Approximate values from a learned model for possibly hypothetical materials (not calculations).

We ran ML-DFT-HSE06 on NaTiFeO6 (space group C2/c) and found that its estimated electronic band gap is 2.63 eV.
We ran ML-DFT-HSE06 on H25C31N3 (space group P21) and found that its estimated electronic band gap is 2.84 eV.
We ran ML-G0W0 with spin-orbit coupling on CrO4Sr (space group C2/m) and found that its estimated electronic band gap is 5.24 eV.
When BNb5O12SbSr2V (space group Cm) is calculated with ML-DFT-HSE06, the estimated electronic band gap is 0.81 eV.
We ran an ML model of an optimally tuned hybrid with spin-orbit coupling on MgN2Sn (space group Pna21) and found that its estimated electronic band gap is 2.64 eV.
We ran ML-DFT-HSE06 on NaGdHg38Se8S32 (space group P-1) and found that its estimated electronic band gap is 0.76 eV.
We ran ML-GW (G₀W₀@r2SCAN) on GaBiGe2Se2 (space group P21) and found that its estimated electronic band gap is 1.24 eV.
We ran ML-DFT-HSE06 on Cs2Ti5O11 (space group P21) and found that its estimated electronic band gap is 4.57 eV.
We ran ML-DFT-HSE06 on BaCdO6Sn2 (space group R3) and found that its estimated electronic band gap is 3.01 eV.
When InLiMo2O8 (space group C2/c) is calculated with ML-DFT-HSE06, the estimated electronic band gap is 4.07 eV.
We ran ML-HSE06+D3 on Al2BaSe4 (space group P4/nbm) and found that its estimated electronic band gap is 3.73 eV.
When Br3Nd (space group R-3c) is calculated with ML-DFT-HSE06 (remark: 4f levels left out), the estimated electronic band gap is 4.75 eV.
When Ge2SiSn (space group I-42d) is calculated with an ML model of an optimally tuned hybrid with spin-orbit coupling, the estimated electronic band gap is 0.81 eV.
When Ac2CrMn6O24Rh7 (space group R-3) is calculated with ML-DFT-HSE06, the estimated electronic band gap is 2.09 eV.
When GdNiCl3 (space group Cmcm) is calculated with ML-DFT-HSE06, the estimated electronic band gap is 1.74 eV.
When C10H12CoNO7P (space group P-1) is calculated with ML-DFT-HSE06, the estimated electronic band gap is 3.47 eV.
We ran ML-DFT-HSE06 on K5CuI4 (space group I4/mmm) and found that its estimated electronic band gap is 2.41 eV.
When AcBi3Mg3 (space group R-3) is calculated with ML-DFT-HSE06, the estimated electronic band gap is 1.13 eV.
We ran ML-DFT-HSE06 on FeO4Rb5 (space group Pbca) and found that its estimated electronic band gap is 3.06 eV.
When FeSb4 (space group C2221) is calculated with ML-DFT-HSE06, the estimated electronic band gap is 0.71 eV.
When Ca2F2Te (space group P-3m1) is calculated with ML-DFT-HSE06, the estimated electronic band gap is 2.68 eV.
We ran ML-DFT-HSE06 on KBiIrO6 (space group P312) and found that its estimated electronic band gap is 1.49 eV.
We ran ML-DFT-HSE06 on Ta2Mo3O14 (space group R-3m) and found that its estimated electronic band gap is 3.93 eV.
When Ac2HInS5 (space group Cmc21) is calculated with ML-DFT-HSE06, the estimated electronic band gap is 2.40 eV.